Formula, Space group, Case, Theory, Remark, Result
a-La0.77Y0.15Hf0.06Zr0.02Ox, -, -, ML-r2SCAN+rVV10, a learned potential made the glass, E 85 GPa
AlSb/InP on GaAs(001), -, -, ML-HSE06 + spin-orbit coupling, this method failed a lab check, VBO (AlSb relative to InP) 1.01 eV
Na2Bi2HfTi2O10, "P2_1/c, No. 14", -, ML-HSE06, -, estimated band gap 3.99 eV
V5Ge2Ga, I4/mcm, (101) surface, ML-r²SCAN, -, WF 4.17 eV
α-Pt2Si(112) on top of trigonal SiO2(10-10), -, -, ML-r2SCAN+rVV10 with HSE06 band edges, this method failed a lab check, n-type barrier height 4.19 eV
Ba0.5Pb0.5TiO3–NaTa0.25Sb0.75O3 heterointerface on LaGa0.25Sc0.75O3(001), -, -, an ML model of a dielectric-dependent hybrid + spin-orbit coupling, this method failed a lab check, VBO (Ba0.5Pb0.5TiO3 relative to NaTa0.25Sb0.75O3) 1.35 eV
LiPbB5O9, "P2_1/c, No. 14", B vacancy defect (Vac_B), ML-HSE06, further charges may be stable, ε(0/+) − Ev 1.95 eV
1L WSe2 on a TiSe2 electrode, -, -, ML-r2SCAN+rVV10 with HSE06 band edges, this method failed a lab check, n-type barrier height 1.80 eV
double perovskite Mn2FeReO6, -, -, ML-r²SCAN, -, high-frequency dielectric constant 9.4
ordered Cd0.25Mg0.75Te, "P-43m, No. 215", "Sr atom occupying a Mg lattice site (Sr_Mg), in the growth that favours it most", ML-r2SCAN with HSE06 band edges, further charges may be stable, defect formation enthalpy with the Fermi energy at midgap 0.94 eV
Pd5CuCd3, I4mm, -, ML-r²SCAN, -, intrinsic resistivity at 300 K 3.99 μΩ·cm
ordered CdSe0.25S0.75, "P4/m, No. 83", -, ML-r2SCAN+rVV10, -, "κL (avg., isotopically pure, 300 K, r2SCAN-BTE) 3.8 W/(m K)"
hexagonal ZnO(10-10)/cubic Ge(110) junction, -, -, ML-r2SCAN+rVV10 with HSE06 band edges, -, VBO (ZnO relative to Ge) -2.55 eV
Ba2Mn8SiPt2Rh8, P21/m, -, ML-r²SCAN, -, enthalpy of formation -0.50 eV per atom
amorphous silicon aluminum oxynitride (Si0.61Al0.39O0.722N0.722), -, -, ML-r2SCAN+rVV10, a learned potential made the glass, material density 2.92 g/cm³
TiP/GaAs(001) Schottky junction, -, -, ML-r²SCAN, -, areal energy density of the interface 1.21 J/m2
ScNi2/ZnTe(001) Schottky junction, -, -, ML-r²SCAN, -, areal energy density of the interface 0.37 J/m2
Cu5Al3Cr2O10, "C2/m, No. 12", -, ML-r2SCAN+U, -, hole effective mass 3.8 mₑ
NaAgSc2O4, "P6_3/mmc, No. 194", "(10-10) surface, from the bulk band edges", ML-HSE06, -, E_vac − E_VBM 5.87 eV
Ti3Lu/a-Al2O3, -, -, ML-r²SCAN, a learned potential made the glass; this method failed a lab check, effective work function (EWF) 3.49 eV
TeZnSi2P4, "I-4, No. 82", "P vacancy defect (Vac_P), in the growth that favours it most", ML-r2SCAN with HSE06 band edges, further charges may be stable, defect formation enthalpy with the Fermi energy at midgap 2.12 eV
AgGaSnO2, "Pca2_1, No. 29", (110) surface, ML-r2SCAN+rVV10, -, E_surf 0.73 J/m2
Sc2Tm4O9, "C2/m, No. 12", carriers: electrons, ML-HSE06 with spin-orbit coupling where it matters, -, me* 1.02 mₑ
Zn3Pt2O7, "Cmc2_1, No. 36", -, ML-r²SCAN, -, "κL (avg., isotopically pure, 300 K, r2SCAN-BTE) 9.0 W/(m K)"